Approximate values from a learned model for possibly hypothetical materials (not simulated directly).

With ML-r2SCAN+SOC, we obtain for monoclinic AgN₅H₅Cl₃ (space group P2₁/m, #11) a spin splitting of the conduction band of 0.0 meV.

With ML-r2SCAN+SOC, we obtain for rhombohedral NaBe₂Zn₂P₃ (space group R3̄m, #166) a spin splitting of the conduction band of 0.0 meV.

With ML-r2SCAN+SOC, we obtain for ScGaS3 (space group Pnma) a spin splitting of the conduction band of 0.0 meV.

With ML-r2SCAN+SOC, we obtain for orthorhombic K₅VO₅ (space group Pbcm, #57) a spin splitting of the conduction band of 0.0 meV.

Calculations on Ga8SbAs7 (space group F-43m) with ML-r2SCAN+SOC yield a spin splitting of the conduction band of 0.0 meV.

With ML-r2SCAN+SOC, we obtain for trigonal Li₂SeCl₆ (space group P3̄1m, #162) a spin splitting of the conduction band of 0.0 meV.

Calculations on Tl2GeTe3 (space group Pnma) with ML-r2SCAN+SOC yield a spin splitting of the conduction band of 0.0 meV.

Calculations on monoclinic Li₂HfTe₃ (space group C2/m, #12) with ML-r2SCAN+SOC yield a spin splitting of the conduction band of 0.0 meV.